Surrogate-model predictions for real and hypothetical materials (not calculations):

With ML-HSE06, we obtain for RbZn(CO3)F [P-62m] a predicted band gap Eg of 5.97 eV.
With ML-G0W0 with spin-orbit coupling, we obtain for Nd3Tl4CuSiSnSe11 [P1] (remark: 4f levels left out) a predicted band gap Eg of 1.85 eV.
Calculations on Bi4Se5S [P21/m] with ML-HSE06 yield a predicted band gap Eg of 1.21 eV.
With an ML model of an optimally tuned hybrid with spin-orbit coupling, we obtain for H2Ga4O7 [P21/c] a predicted band gap Eg of 6.08 eV.
With ML-HSE06, we obtain for Cr6Os6Se17 [I4132] a predicted band gap Eg of 0.00 eV.
With ML-DD-r2SCANH with spin-orbit coupling, we obtain for LiTeF5 [Pnma] a predicted band gap Eg of 9.62 eV.
With ML-HSE06, we obtain for Li6Ca5Co2SbTe7 [P2/c] a predicted band gap Eg of 1.28 eV.
Calculations on Na2Cd3PoO6 [C2/m] with ML-HSE06 yield a predicted band gap Eg of 2.24 eV.